Learned estimates of DFT results for possibly hypothetical materials (not first-principles results).

According to an ML model of a learned potential, amorphous Si45Sb6Se49 has a density of 3.41 g/cm³.
At the ML model of a learned potential level, a-Se64Si36 shows a density of 3.00 g/cm³.
At the ML model of a learned potential level, a-Ta2O5-MgO-SiO2 (37.3 mol% SiO2 and 24.2 mol% Ta2O5, balance MgO) shows a density of 4.89 g/cm³.
According to an ML model of a learned potential, amorphous Sc2O3/SrO-doped SiO2 (13.6 mol% Sc2O3 and 6.8 mol% SrO) has a density of 2.65 g/cm³.
According to an ML model of a learned potential, amorphous Ge84Al16 oxynitride with 26% N has a density of 3.65 g/cm³.
At the ML model of a learned potential level, a-Te74As15Ge11 shows a density of 5.44 g/cm³.
At the ML model of a learned potential level, amorphous Si52Sr35Y13 oxide shows a density of 3.56 g/cm³.
According to an ML model of a learned potential, amorphous Si46Ta29Al25 oxynitride with 36% N has a density of 4.52 g/cm³.
At the ML model of a learned potential level, a-Al2O3-SiO2-Y2O3 (32.3 mol% Al2O3 and 18 mol% Y2O3, balance SiO2) shows a density of 3.28 g/cm³.
According to an ML model of a learned potential, a-Si0.68Al0.21Y0.11O1.34N0.33 has a density of 2.87 g/cm³.
According to an ML model of a learned potential, a-Si0.73Al0.18Sc0.09O1.29N0.38 has a density of 2.63 g/cm³.
At the ML model of a learned potential level, a-Al0.66Mg0.34O0.82N0.34 shows a density of 2.90 g/cm³.